Crystal & Method & Remark & Density (d) [g/cm3] \\
\hline
amorphous Hf96La4 oxide & ML-r²SCAN+rVV10 & a learned potential made the glass & 9.38 \\
Hf0.59Y0.36Al0.05OxNy glass (N/(N+O) = 0.19) & ML-r²SCAN+rVV10 & a learned potential made the glass & 7.79 \\
Zr0.62Hf0.21Ti0.17O2 glass & ML-r²SCAN+rVV10 & a learned potential made the glass & 6.14 \\
As35Sb39Te26 glass & ML-r²SCAN+rVV10 & a learned potential made the glass & 5.76 \\
Al0.66Nb0.26Ba0.08O1.72 glass & ML-r²SCAN+rVV10 & a learned potential made the glass & 3.93 \\
Si0.9B0.1OxNy glass (N/(N+O) = 0.74) & ML-r²SCAN+rVV10 & a learned potential made the glass & 2.85 \\
Bi69Ge9Sb13Se9 glass & ML-r²SCAN+rVV10 & a learned potential made the glass & 7.25 \\
Ge34Sb16Si50 glass & ML-r²SCAN+rVV10 & a learned potential made the glass & 4.50 \\
Si0.69Hf0.31OxNy glass (N/(N+O) = 0.19) & ML-r²SCAN+rVV10 & a learned potential made the glass & 4.56 \\
amorphous Zr14As4S31Sb51 & ML-r²SCAN+rVV10 & a learned potential made the glass & 5.11 \\
Al0.59La0.41O1.5 glass & ML-r²SCAN+rVV10 & a learned potential made the glass & 4.68 \\
B12Cr88 glass & ML-r2SCAN meta-GGA & a learned potential made the glass & 6.61 \\
amorphous Ge26Zn16Se33S25 & ML-r²SCAN+rVV10 & a learned potential made the glass & 4.02 \\
Ge26Se35Te39 glass & ML-r²SCAN+rVV10 & a learned potential made the glass & 4.83 \\
Mg13Se79Te8 glass & ML-r²SCAN+rVV10 & a learned potential made the glass & 4.31 \\
Ge75Si10Ta11Zr4 glass & ML-r2SCAN meta-GGA & a learned potential made the glass & 6.58 \\
amorphous As47Se29Te24 & ML-r²SCAN+rVV10 & a learned potential made the glass & 4.87 \\
amorphous Mg59B41 oxynitride with 52% N & ML-r²SCAN+rVV10 & a learned potential made the glass & 2.60 \\
Ta0.86Si0.14OxNy glass (N/(N+O) = 0.34) & ML-r²SCAN+rVV10 & a learned potential made the glass & 7.84 \\
Ti0.4La0.34Si0.26O1.83 glass & ML-r²SCAN+rVV10 & a learned potential made the glass & 4.51 \\
amorphous La92Ni8 oxide & ML-r²SCAN+rVV10 & a learned potential made the glass & 6.21 \\
Zn0.71W0.16Bi0.08Ga0.05O1.385 glass & ML-r²SCAN+rVV10 & a learned potential made the glass & 6.29 \\
amorphous Ti62Ta34Si4 oxide & ML-r²SCAN+rVV10 & a learned potential made the glass & 5.40 \\
As16P53Se5Si26 glass & ML-r²SCAN+rVV10 & a learned potential made the glass & 3.15 \\